Estimated by a model fitted to DFT

surrogate r2SCAN+rVV10 predicts that a Heusler Co₂MnGe(111)/orthorhombic CaAg(001) junction has a work of separation of 2.82 J/m².

surrogate r2SCAN+rVV10 predicts that a tetragonal InGaP₂(100) [zincblende (110)]/cubic PbTe(110) junction has a work of separation of 0.47 J/m².